- Sc2TaRu3 (space group Cmmm), (151) surface: ML-RPBE adsorption energy of H by RPBE -0.90 eV
- MnFe2Sb2(PO4)6 (space group R-3): ML-r²SCAN+U (remark: without LO-TO splitting) highest zone-center phonon 1267 cm⁻¹
- strontium hexafluorotitanate (space group I4/m): ML-r2SCAN meta-GGA formation energy -3.88 eV per atom
- La2GdO2 (1 0 2) (space group I4/mmm): ML-r²SCAN+rVV10 work function 2.76 eV
- B0.66Ti0.18P0.16 glass: ML-r2SCAN meta-GGA (remark: a learned potential made the glass) formation energy -0.28 eV/atom
- ordered MgGeSb0.5P1.5 (3 0 -1) (space group C2): ML-r2SCAN meta-GGA ionization energy 5.21 eV
- YMgSc2Au4 (space group P4/m), (001) surface: ML-r2SCAN meta-GGA work function 3.58 eV
- K3NaU3S8 (space group R-3m): ML-r²SCAN+rVV10 shear modulus 20.5 GPa